Q: What does ML-r2SCAN+rVV10 with HSE06 band edges give for a Pd20Te7(10-11) [R-3] contact on MoS2(0001) [R3m] (remark: this method failed a lab check)?
A: The Φ_Bn is 0.6 eV.

Task: estimate the ML-r2SCAN+rVV10 with HSE06 band edges result for a Cr(110) [Im-3m] contact on CaH2(011) [Pnma], fit 3 (remark: this method failed a lab check).
Answer: Φ_Bn 0.8 eV

Q: What does ML-r2SCAN+rVV10 with HSE06 band edges give for Pnma PtSi(101) on Cmc21 Bi2SiO5(110) (remark: this method failed a lab check)?
A: The Φ_Bn is 1.3 eV.

Q: What does ML-r2SCAN+rVV10 with HSE06 band edges give for a ZrSi(010) [Cmcm] contact on Te2SO7(010) [Pmn21] (remark: this method failed a lab check)?
A: The Φ_Bn is 1.4 eV.

Task: estimate the ML-r2SCAN+rVV10 with HSE06 band edges result for Fm-3m Al(111) on R-3m NiCl2(0001) (remark: this method failed a lab check).
Answer: Φ_Bn 1.1 eV

Q: What does ML-r2SCAN+rVV10 with HSE06 band edges give for a LaMg2(100) [Fd-3m] contact on Cu3NbSe4(100) [P-43m] (remark: this method failed a lab check)?
A: The Φ_Bn is 0.6 eV.

Q: What does ML-r2SCAN+rVV10 with HSE06 band edges give for P6/mmm TaB2(10-11) on Pm-3m RbMnF3(110) (remark: this method failed a lab check)?
A: The Φ_Bn is 2.7 eV.

Task: estimate the ML-r2SCAN+rVV10 with HSE06 band edges result for a Ta(110) [Im-3m] contact on Ca2Sn(100) [Pnma] (remark: this method failed a lab check).
Answer: Φ_Bn 0.0 eV

Task: estimate the ML-r2SCAN+rVV10 with HSE06 band edges result for a ScRh3(110) [Pm-3m] contact on SiO2(100) [I-42d] (remark: this method failed a lab check).
Answer: Φ_Bn 3.1 eV

Q: What does ML-r2SCAN+rVV10 with HSE06 band edges give for an YSi2(10-10) [P6/mmm] contact on KAlF4(001) [P4/mbm] (remark: this method failed a lab check)?
A: The Φ_Bn is 5.3 eV.

Q: What does ML-r2SCAN+rVV10 with HSE06 band edges give for a ZrRu(100) [Pm-3m] contact on Y3TaO7(010) [C2221] (remark: this method failed a lab check)?
A: The Φ_Bn is 1.0 eV.

Q: What does ML-r2SCAN+rVV10 with HSE06 band edges give for a Co(0001) [P63/mmc] contact on Ge(100) [Fd-3m] (remark: this method failed a lab check)?
A: The Φ_Bn is 0.6 eV.

Task: estimate the ML-r2SCAN+rVV10 with HSE06 band edges result for a WSi2(001) [I4/mmm] contact on Nd2Ti2O7(110) [Fd-3m] (remark: this method failed a lab check; 4f levels left out).
Answer: Φ_Bn 0.6 eV

Q: What does ML-r2SCAN+rVV10 with HSE06 band edges give for Fm-3m Pd(110) on P2/c InTaO4(010) (remark: this method failed a lab check)?
A: The Φ_Bn is 2.2 eV.

Q: What does ML-r2SCAN+rVV10 with HSE06 band edges give for a ZrTe(10-11) [P-6m2] contact on Sr2Sn(100) [Pnma] (remark: this method failed a lab check)?
A: The Φ_Bn is 0.1 eV.

Q: What does ML-r2SCAN+rVV10 with HSE06 band edges give for Pm-3m ErMg(100) on Ibam Ba2ZnBi2(010) (remark: this method failed a lab check; 4f levels left out)?
A: The Φ_Bn is 0.0 eV.

Task: estimate the ML-r2SCAN+rVV10 with HSE06 band edges result for a Hf(10-10) [P63/mmc] contact on Ag2SiO3(010) [P212121] (remark: this method failed a lab check).
Answer: Φ_Bn 0.2 eV

Q: What does ML-r2SCAN+rVV10 with HSE06 band edges give for a Hf(0001) [P63/mmc] contact on MgGeP2(110) [I-42d] (remark: this method failed a lab check)?
A: The Φ_Bn is 0.7 eV.

Q: What does ML-r2SCAN+rVV10 with HSE06 band edges give for a SrAg5(11-21) [P6/mmm] contact on TbN(100) [Fm-3m] (remark: this method failed a lab check; 4f levels left out)?
A: The Φ_Bn is -0.3 eV.

Task: estimate the ML-r2SCAN+rVV10 with HSE06 band edges result for a Ho(10-10) [P63/mmc] contact on CaSnF6(01-12) [R-3], fit 3 (remark: this method failed a lab check; 4f levels left out).
Answer: Φ_Bn 0.5 eV

Task: estimate the ML-r2SCAN+rVV10 with HSE06 band edges result for P63/mmc RhTe(10-11) on P63mc CdS(0001)A (remark: this method failed a lab check).
Answer: Φ_Bn 0.6 eV

Task: estimate the ML-r2SCAN+rVV10 with HSE06 band edges result for P63/mmc Sr(10-11) on R-3m BaSiF6(10-10) (remark: this method failed a lab check).
Answer: Φ_Bn 2.0 eV

Task: estimate the ML-r2SCAN+rVV10 with HSE06 band edges result for Pmmn CuTe(001) on Fm-3m NaBr(100) (remark: this method failed a lab check).
Answer: Φ_Bn 3.3 eV

Q: What does ML-r2SCAN+rVV10 with HSE06 band edges give for a TaB2(0001) [P6/mmm] contact on MnF2(100) [P42/mnm] (remark: this method failed a lab check)?
A: The Φ_Bn is 2.4 eV.

Q: What does ML-r2SCAN+rVV10 with HSE06 band edges give for a Mo2N(001) [I41/amd] contact on BaSnF6(11-20) [R-3] (remark: this method failed a lab check)?
A: The Φ_Bn is 0.8 eV.

Q: What does ML-r2SCAN+rVV10 with HSE06 band edges give for a Mo3Al2C(100) [P4132] contact on TlBiTe2(10-11) [R-3m], fit 4 (remark: this method failed a lab check)?
A: The Φ_Bn is -0.3 eV.

Q: What does ML-r2SCAN+rVV10 with HSE06 band edges give for a HfSi(001) [Pnma] contact on MoS2(0001) [P63/mmc] (remark: this method failed a lab check)?
A: The Φ_Bn is 0.4 eV.

Q: What does ML-r2SCAN+rVV10 with HSE06 band edges give for Fm-3m Ag(100) on P63/mmc Al5C3N(0001) (remark: this method failed a lab check)?
A: The Φ_Bn is 0.7 eV.

Q: What does ML-r2SCAN+rVV10 with HSE06 band edges give for Pm-3m TmIn3(100) on Fm-3m CaO(100) (remark: this method failed a lab check; 4f levels left out)?
A: The Φ_Bn is 1.1 eV.

Q: What does ML-r2SCAN+rVV10 with HSE06 band edges give for R-3m Y2C(0001) on Cmc21 SrBi2Ta2O9(110) (remark: this method failed a lab check)?
A: The Φ_Bn is 0.2 eV.

Task: estimate the ML-r2SCAN+rVV10 with HSE06 band edges result for a W2C(010) [Pbcn] contact on CdSnAs2(110) [I-42d] (remark: this method failed a lab check).
Answer: Φ_Bn -0.3 eV

Task: estimate the ML-r2SCAN+rVV10 with HSE06 band edges result for a Ni3C(01-12) [R-3c] contact on BaSe3(101) [P-421m] (remark: this method failed a lab check).
Answer: Φ_Bn 0.8 eV